# Values estimated by a neural network for possibly hypothetical materials (not simulated directly)

Crystal & Method & Remark & Electron barrier [eV] \\
\hline
monolayer GaS on Rh(110) & ML-r²SCAN+rVV10 with HSE06 band edges & this method failed a lab check & 0.97 \\
single-layer ZrNCl in contact with HfSiS & ML-r²SCAN+rVV10 with HSE06 band edges & this method failed a lab check & 0.30 \\
monolayer BiOBr on Cu(110) & ML-r²SCAN+rVV10 with HSE06 band edges & this method failed a lab check & -0.58 \\
single-layer PdSe$_{2}$ in contact with NiSi$_{2}$(111) & ML-r²SCAN+rVV10 with HSE06 band edges & this method failed a lab check & 0.98 \\